Machine-learning estimates, not calculations

* film of orthorhombic Cu3Sn(001) on orthorhombic RuAs2(010): ML-predicted r2SCAN+rVV10 (remark: this method failed a lab check: work of separation) work of separation 1.9 J/m²
* Fm-3m Al(111) on P63/mmc PdTe(0001): ML-predicted r2SCAN+rVV10 work of separation 2.6 J/m²
* P4/mbm Hf3Si2(110) on Pnma LaGaO3(110): ML-predicted r2SCAN+rVV10 (remark: this method failed a lab check: work of separation) work of separation 3.2 J/m²
* film of cubic TiIr3(111) on cubic NbRh3(100): ML-predicted r2SCAN+rVV10 work of separation 5.5 J/m²
* film of tetragonal Sn(101) on cubic Co(100): ML-predicted r2SCAN+rVV10 work of separation 2.9 J/m²
* film of orthorhombic PdGe(101) on cubic PdAs2(100): ML-predicted r2SCAN+rVV10 work of separation 1.7 J/m²
* film of hexagonal Ru(10-10) on orthorhombic PdGe(111): ML-predicted r2SCAN+rVV10 work of separation 4.1 J/m²
* film of orthorhombic FeAl3Si2(001) on cubic Ag3PO4(100): ML-predicted r2SCAN+rVV10 (remark: this method failed a lab check: work of separation) work of separation 2.8 J/m²
* film of cubic Cu(100) on cubic Ba2MgWO6(100): ML-predicted r2SCAN+rVV10 (remark: this method failed a lab check: work of separation) work of separation 1.2 J/m²
* film of cubic ZrIr3(111) on cubic LaMg(100): ML-predicted r2SCAN+rVV10 work of separation 3.3 J/m²
* film of hexagonal MoP(10-10) on orthorhombic TaB(111): ML-predicted r2SCAN+rVV10 work of separation 3.5 J/m²
* film of hexagonal RhTe(10-10) on orthorhombic CoB(210): ML-predicted r2SCAN+rVV10 work of separation 1.7 J/m²